Task: estimate the ML-DFT (r2SCAN) result for La2CuO4 (P2) (remark: without LO-TO splitting).
Answer: highest zone-center phonon 579 cm-1